Output of a DFT surrogate (not simulated directly)

H30C19S3N4O8 [P-1] by ML-r2SCAN+rVV10 -> shear modulus 6 GPa